formula; space group; case; method; remark; result
monoclinic PH29C34SeO7; #15; -; ML-r²SCAN and r²SCAN+rVV10; -; static dielectric constant 3.74
glassy Si-La-Al-O (cation ratio Si:La:Al = 48:31:21); -; -; ML-r2SCAN; a learned potential made the glass; formation energy -3.25 eV/atom
monoclinic Ga3SiCN3; #6; -; ML-r2SCAN; -; formation energy -0.62 eV/atom
triclinic NbV9GaIrO16; #1; -; ML-r²SCAN+U and HSE06; -; electronic permittivity 7.38
orthorhombic SnGe; #51; -; ML-r2SCAN; -; formation energy 0.04 eV/atom
rhombohedral BeAl4As4S; #160; (11-20) facet; ML-RPBE; -; adsorption energy of CH3 by RPBE 0.98 eV
cubic Y7O12; #204; -; ML-r²SCAN+U; -; estimated band gap 0.00 eV
tetragonal TaVH6C16O10; #98; -; ML-r2SCAN; -; electronic permittivity 3.36
monoclinic Co4MoPb8W3O24; #11; -; ML-r²SCAN+rVV10; -; mean electron effective mass 2.70 m_e
glassy B-Si-Zr-O (cation ratio B:Si:Zr = 66:27:7); -; -; ML-r2SCAN; a learned potential made the glass; static dielectric constant 4.18
glassy SiB0.074C0.16 (2.183 g/cm3); -; -; ML-r²SCAN+rVV10; a learned potential made the glass; formation energy 0.34 eV/atom
glassy Ge-Sb-B-Se (35 at.% Sb, 12 at.% B and 11 at.% Se, balance Ge); -; -; ML-r²SCAN with HSE06's shift; "a learned potential made the glass; this method failed a lab check"; estimated Tauc gap 0.38 eV